Formula & Symmetry & Method & Result \\
\hline
MgSrTe2 & Cm, no. 8 & ML-r²SCAN+rVV10 & vib. free energy (1000 K) -495 meV atom⁻¹ \\
CuAl2PS2 & I-4m2 & ML-r²SCAN+rVV10 and r²SCAN & e⁻ polaron eff. mass 0.49 m0 \\